Surrogate-model predictions

Task: estimate the ML-estimated r2SCAN+rVV10 result for Fm-3m HfC(100) on Fm-3m KCl(100) (remark: this method failed a lab check: work of separation).
Answer: work of separation 0.33 J/m2

Task: estimate the ML-estimated r2SCAN+rVV10 result for I4/mmm Ca4As2O(101) on R-3m RbTbS2(0001).
Answer: work of separation 0.45 J/m2

Q: What does ML-estimated r2SCAN+rVV10 give for the cubic platinum diphosphide (100)/cubic zinc ferrite (100) interface?
A: The work of separation is 2.33 J/m2.

Q: What does ML-estimated r2SCAN+rVV10 give for the monoclinic Co<sub>2</sub>Al<sub>9</sub>(001)/cubic copper(I) iodide (110) interface (remark: this method failed a lab check: work of separation)?
A: The work of separation is 1 J/m2.

Task: estimate the ML-estimated r2SCAN+rVV10 result for the tetragonal trinickel phosphide (110)/cubic lanthanum phosphide (100) interface (remark: this method failed a lab check: work of separation).
Answer: work of separation 1.81 J/m2

Task: estimate the ML-estimated r2SCAN+rVV10 result for C2/m CuAl(10-1) on Pm-3m YbIn(110).
Answer: work of separation 2.14 J/m2

Q: What does ML-estimated r2SCAN+rVV10 give for the tetragonal rubidium azide (100)/half-Heusler YNiSb(110) interface?
A: The work of separation is 1.07 J/m2.

Task: estimate the ML-estimated r2SCAN+rVV10 result for the cubic calcium(100)/tetragonal AgLaOS(001) interface (remark: this method failed a lab check: work of separation).
Answer: work of separation 2.77 J/m2

Task: estimate the ML-estimated r2SCAN+rVV10 result for the hexagonal magnesium(10-11)/cubic erbium antimonide (100) interface.
Answer: work of separation 1.16 J/m2

Task: estimate the ML-estimated r2SCAN+rVV10 result for the hcp thallium(0001)/loellingite iron diarsenide (101) interface (remark: this method failed a lab check: work of separation).
Answer: work of separation 1.24 J/m2

Q: What does ML-estimated r2SCAN+rVV10 give for Fm-3m HoAs(100) on Fm-3m ScAs(100)?
A: The work of separation is 0.8 J/m2.

Q: What does ML-estimated r2SCAN+rVV10 give for the trigonal Co<sub>2</sub>AlSi<sub>2</sub>(0001)/orthorhombic CsCuO(010) interface (remark: this method failed a lab check: work of separation)?
A: The work of separation is 0.61 J/m2.

Q: What does ML-estimated r2SCAN+rVV10 give for a film of nickel(001) on calcium tungstate (001) (remark: this method failed a lab check: a work of adhesion's change between two substrates)?
A: The work of separation is 1.18 J/m2.

Task: estimate the ML-estimated r2SCAN+rVV10 result for the monoclinic zirconia(110)/tetragonal barium trisulfide (100) interface.
Answer: work of separation 0.61 J/m2

Q: What does ML-estimated r2SCAN+rVV10 give for the cubic lanthanum tristannide (100)/tetragonal tantalum phosphide (001) interface?
A: The work of separation is 3.68 J/m2.

Task: estimate the ML-estimated r2SCAN+rVV10 result for the rhombohedral Ti<sub>8</sub>C<sub>5</sub>(01-12)/bcc tantalum(110) interface.
Answer: work of separation 4.01 J/m2

Q: What does ML-estimated r2SCAN+rVV10 give for the trigonal AgScSe<sub>2</sub>(10-12)/rhombohedral yttrium oxyfluoride (0001) interface?
A: The work of separation is 0.52 J/m2.

Q: What does ML-estimated r2SCAN+rVV10 give for the orthorhombic SrCaSi(001)/orthorhombic bismuth vanadate (010) interface?
A: The work of separation is 1.39 J/m2.

Task: estimate the ML-estimated r2SCAN+rVV10 result for the cubic TiRu(100)/orthorhombic Ir<sub>3</sub>Si<sub>4</sub>(100) interface.
Answer: work of separation 5.22 J/m2

Q: What does ML-estimated r2SCAN+rVV10 give for the L12 NbRh<sub>3</sub>(111)/hexagonal molybdenum ditelluride (0001) interface (remark: this method failed a lab check: work of separation)?
A: The work of separation is 1.68 J/m2.

Q: What does ML-estimated r2SCAN+rVV10 give for a film of chromium(110) on cobalt disilicide (111) (remark: this method has passed no lab check, and failed one on pairs that react)?
A: The work of separation is 3.9 J/m2.

Task: estimate the ML-estimated r2SCAN+rVV10 result for the hexagonal tungsten carbide (10-10)/orthorhombic Sr<sub>3</sub>P<sub>4</sub>(010) interface (remark: this method failed a lab check: work of separation).
Answer: work of separation 1.71 J/m2

Task: estimate the ML-estimated r2SCAN+rVV10 result for a film of platinum(111) on Zr-terminated zirconium diboride (0001) (remark: this method has passed no lab check, and failed one on pairs that react).
Answer: work of separation 6.05 J/m2

Q: What does ML-estimated r2SCAN+rVV10 give for the β-Ta<sub>2</sub>N(11-2-1)/tetragonal chromium dioxide (100) interface?
A: The work of separation is 3.49 J/m2.

Task: estimate the ML-estimated r2SCAN+rVV10 result for Be(0001) on NbSi2(11−21) (C40 structure) (remark: this method has passed no lab check, and failed one on pairs that react).
Answer: work of separation 2.91 J/m2

Task: estimate the ML-estimated r2SCAN+rVV10 result for Fm-3m ScSe(100) on R32 Ni3Se2(10-11).
Answer: work of separation 1.3 J/m2

Q: What does ML-estimated r2SCAN+rVV10 give for the α-GaGeTe(0001)/cubic germanium telluride (111) interface?
A: The work of separation is 0.41 J/m2.

Q: What does ML-estimated r2SCAN+rVV10 give for P6/mmm YCu5(10-10) on P-3m1 SnS2(0001) (remark: this method failed a lab check: work of separation)?
A: The work of separation is 2.58 J/m2.

Task: estimate the ML-estimated r2SCAN+rVV10 result for the cubic vanadium nitride (100)/orthorhombic AuSn<sub>4</sub>(110) interface.
Answer: work of separation 0.9 J/m2

Q: What does ML-estimated r2SCAN+rVV10 give for the tetragonal yttrium disilicide (103)/orthorhombic calcium chloride (010) interface (remark: this method failed a lab check: work of separation)?
A: The work of separation is 0.49 J/m2.

Task: estimate the ML-estimated r2SCAN+rVV10 result for P6/mmm LaZn5(10-10) on P41212 SiO2(100) (remark: this method failed a lab check: work of separation).
Answer: work of separation 2.86 J/m2

Task: estimate the ML-estimated r2SCAN+rVV10 result for the cubic lanthanum(111)/hexagonal boron nitride (0001) interface (remark: this method failed a lab check: work of separation).
Answer: work of separation 0.39 J/m2